Predictions of a model fitted to DFT

With ML-DFT (r2SCAN), we obtain for La7Zr6CoIrPt3 (P4/mmm, No. 123) a ρ·λ of 17.1 ×10⁻¹⁶ Ω m².